Surrogate-model predictions

| formula | theory | remark | work of interfacial separation [J m-2] |
|---|---|---|---|
| MoB2(01-12) on Nb5Si3(110) | ML-r2SCAN+rVV10 | - | 5.04 |
| IrO2(100) on Xe(100) | ML-r2SCAN+rVV10 | this method failed a lab check: work of separation | 0.27 |
| HfGeTe4(010) on MgTe2(110) | ML-r2SCAN+rVV10 | - | 0.21 |
| Pnma CoB(001) on Pmn21 WTe2(001) | ML-r2SCAN+rVV10 | - | 1.18 |
| Ni2B(110) on LiPb(01-12) | ML-r2SCAN+rVV10 | - | 2.44 |
| In6S7(001) on RbLaSe2(0001) | ML-r2SCAN+rVV10 | - | 0.25 |
| GaAs(110) on cubic C(110) | ML-r2SCAN+rVV10 | - | 2.35 |
| Cmcm V2B3(010) on Pm-3m Cu3Au(100) | ML-r2SCAN+rVV10 | - | 4.1 |
| ZnAl2Se4(001) on Bi2GeO5(100) | ML-r2SCAN+rVV10 | - | 1.41 |
| Sr3P4(110) on TlBr(110) | ML-r2SCAN+rVV10 | - | 0.84 |
| WB(112) on ZrH2(101) | ML-r2SCAN+rVV10 | - | 2.93 |
| tetragonal BaTiO3(110) on TlI(111) | ML-r2SCAN+rVV10 | - | 0.47 |
| Ba2Nb5O9(001) on MgGeAs2(110) | ML-r2SCAN+rVV10 | this method failed a lab check: work of separation | 1.07 |
| Pcca BiGaO3(100) on P63mc GaN(10-10) | ML-r2SCAN+rVV10 | - | 2.18 |
| cubic ZrO2(111) on TbVO4(100) | ML-r2SCAN+rVV10 | - | 1.28 |
| I4/mmm Ba2HfS4(001) on F-43m BAs(100) | ML-r2SCAN+rVV10 | - | 0.91 |